Compound; Space group; Functional; Result
HfPd6Al5; Immm; ML-DFT-r2SCAN; average volume per atom 14.9 Å³ per atom
monoclinic BC₂La₂; C2/m; ML-DFT-r2SCAN; product of resistivity and electron mean free path along the least favourable axis 31.4 ×10⁻¹⁶ Ω m²